Estimates for ideal, clean interfaces

Task: estimate the estimated r²SCAN+rVV10 result for a monoclinic HfTe3 (001)/rhombohedral SmSI (0001) stack (remark: this method failed a lab check: work of separation).
Answer: interfacial work of separation 0.21 J m-2

Q: What does estimated r²SCAN+rVV10 give for P4/mmm MnAl(001) on Pnma GdScO3(110) (remark: this method failed a lab check: work of separation)?
A: The interfacial work of separation is 1.64 J m-2.

Task: estimate the estimated r²SCAN+rVV10 result for R-3m Bi(0001) on F-43m ZnSe(111)A (remark: this method failed a lab check: work of separation).
Answer: interfacial work of separation 0.41 J m-2

Task: estimate the estimated r²SCAN+rVV10 result for Pm-3m PrCd(111) on P63/mmc Ti(10-11).
Answer: interfacial work of separation 2.66 J m-2

Task: estimate the estimated r²SCAN+rVV10 result for a Mn5Si3-type Y5Si3 (0001)/trigonal SrZn2As2 (0001) stack (remark: this method failed a lab check: work of separation).
Answer: interfacial work of separation 1.95 J m-2

Q: What does estimated r²SCAN+rVV10 give for a tetragonal TiAl (110)/cubic TmMg (110) stack?
A: The interfacial work of separation is 2.38 J m-2.

Q: What does estimated r²SCAN+rVV10 give for Pm-3n V3Sb(111) on R-3m Ba2NF(0001) (remark: this method failed a lab check: work of separation)?
A: The interfacial work of separation is 1.36 J m-2.

Q: What does estimated r²SCAN+rVV10 give for an orthorhombic Cu2SnTe3 (101)/hexagonal Ti5Si3 (0001) stack?
A: The interfacial work of separation is 2.51 J m-2.